compound  symmetry  system  method  remark  result
TiN(001) on BaF2(110) (fluorite structure)  -  -  ML-r2SCAN+rVV10 with HSE06 band edges  -  Schottky barrier to the conduction band 1.92 eV
Sc6S2O  P21/c, no. 14  -  ML-r2SCAN  -  compression modulus 91 GPa
HfZrO4  Cmmm, no. 65  -  ML-r2SCAN  without LO-TO splitting  ω_max(Γ) 778 cm⁻¹
amorphous HfO2 covered by crystalline IrW  -  -  ML-r2SCAN  a learned potential made the glass; this method failed a lab check  effective work function (EWF) 4.45 eV
amorphous HfO2 covered by AuNi  -  -  ML-r2SCAN  a learned potential made the glass; this method failed a lab check  effective work function (EWF) 4.62 eV
glassy Zr0.32Mo0.22P0.23Te0.23  -  -  ML-r2SCAN  a learned potential made the glass; the modulus is about 15% above a fully relaxed glass's  Young's modulus E 89 GPa
LiBiMnTeO6  P21, no. 4  (10-2) surface  ML-r2SCAN  -  surface energy 0.69 J/m2
monolayer WSe2 on Ru(10-10)  -  -  ML-r2SCAN+rVV10  -  ideal work of separation (unrelaxed) 1.32 J/m2
Co with Cd in solid solution (600 K)  -  -  ML-r2SCAN  -  grain-boundary segregation free energy ΔG_seg -0.67 eV
Sc2CoAs2  P63/mmc, no. 194  -  ML-r2SCAN  -  compression modulus 103 GPa
non-crystalline Zr0.61Fe0.2Pd0.14Cu0.05  -  -  ML-r2SCAN  a learned potential made the glass  mass density (ρ) 7.45 g cm⁻³
amorphous La72Zn16Co12 oxide  -  -  ML-r2SCAN with HSE06's shift  a learned potential made the glass; this method failed a lab check  predicted E_Tauc 4.13 eV
Rb3Cr9Ga2N9  P4mm, no. 99  -  ML-r2SCAN  -  predicted Eg 0.00 eV
CaSc2Se4  Fd-3m  temperature: 300  ML-r2SCAN  -  mean κ_lat at room temperature with no phonon–isotope scattering (r2SCAN phonon BTE) 3.15 W/mK
CaCuBa14O16  Pmmm  -  ML-r2SCAN  without LO-TO splitting  ω_max(Γ) 457 cm⁻¹
glassy Hf0.37Cu0.11Mo0.05B0.47  -  -  ML-r2SCAN  a learned potential made the glass; the modulus is about 15% above a fully relaxed glass's  Young's modulus E 192 GPa